crystal	space group	functional	modulus of rigidity [GPa]
Ag$_2$PdF$_5$	Immm, #71	ML-DFT (r2SCAN)	16.0
Cs$_4$As$_3$	Cmcm, #63	ML-r2SCAN+rVV10	7.8
V$_4$SbP$_4$H$_8$N$_2$O$_{20}$	P1, #1	ML-r2SCAN+U	38.7
LiNdTe$_5$Se	P2$_1$/m, #11	ML-r2SCAN+D4	18.2